Estimates, from a fitted model

Table. ML-estimated volume per atom V₀ [Å³/atom].
Cs₂SnI₅.₈₂Cl₀.₁₈ is 44
As3C5H6O7N is 12.0
TaH₈As₂OF₅ (space group Cc) is 11.4
NaBaSbO₃ is 18.2
Gd5Mg5Al12Mn4Si6 is 17.9
Ir₂BeSr₂O₇ is 12.1
ZnKBN₂O₁₁ is 14.4
GaPtNd₃S₇ is 22
CsRb2AsF7 is 19.2
LuRb₃PCO₇ is 16.4
Mn2ZrC9BrO9 is 17.5
Ni₄Ta₂O₉ is 10.5
Y₂I₃ is 36
Pd₁₂Y₂As₇ is 16.4
Pt₂BiS₄ is 19.9
TbGe₂B₂ is 14.6
SAs₂ is 25
C₃O (space group P6₃cm) is 11.9
AgFeCs₂F₆ is 17.4
Mo₃CdCs₄O₁₂ is 20
CdCe₂S₂O₂ is 20
CF3Li2O3Te is 12.0
As₀.₉₆P₀.₀₄I₃ is 40
Li3C3H16N2 is 8.2